Please note that all values here are machine-learned estimates of the indicated method's results, not actual calculations or measurements. Some random noise has been added.

If ML-HSE06 is used for Ge containing C at a site normally held by Ge and the Hf_i defect as nearest neighbours (remark: all defects neutral), the resulting defect-pair binding energy is about 1.0 eV.
For reference, the ML-r2SCAN bulk-to-interface transfer energy (dopant energy at the best interface site minus that in the semiconductor) for the N-on-Ge substitution at the plane of contact between ZrSi2 and Ge(001) (remark: an idealized interface) is -3.8 eV.
In the case of Bi(0001) in contact with MnP-type NiGe(011) across an interface containing 8.4 atoms of O per square nanometre (remark: not checked against measurements), the separation energy per unit area (after relaxation, impurity kept on the side that minimizes the energy) from ML-r2SCAN is 0.6 J/m2.
We consider the Mn interstitial in the interfacial region of NiSb (NiAs type)/Si(001) (remark: an idealized interface), for which the ML-r2SCAN solute segregation energy (energy with the dopant at its preferred interface site less that with it in the semiconductor) is about -2.4 eV.
For Nb at an interstitial site sitting between the Nb5Si3 film and the Ge(001) surface (remark: an idealized interface), we find the ML-r2SCAN interfacial dopant segregation energy to be -3.5 eV.
With ML-r2SCAN, the segregation energy per dopant atom for an interstitial Fe atom placed at the CaGe2-on-Si(111) interface (remark: an idealized interface) is -0.81 eV.
For Pb(001) on B-ended NbB2(0001) (aluminium diboride structure) with C at an areal density of 5.0 nm^-2 trapped beneath the film (remark: this method has passed no lab check, and failed one on pairs that react), ML-r2SCAN+rVV10 gives the film-substrate work of separation (including relaxation, with the impurity remaining on the surface where it is more stable) as 0.66 J/m².
